Crystal  Symmetry  Case  Functional  Surface energy [J/m2]
Sc3ZrPd4 intermetallic  R-3m, #166  (0001)-oriented surface  ML-r²SCAN  1.45
Os3Ga3Si2  P-1  (01-2) surface  ML-r²SCAN  1.76
Gd5Pd3 intermetallic  P6_3/mcm, #193  (11-22)-oriented surface  ML-r²SCAN  0.98
tantalum titanium silicide (TaTi3Si4)  Pnma, #62  (210)-oriented surface  ML-PBEsol  1.85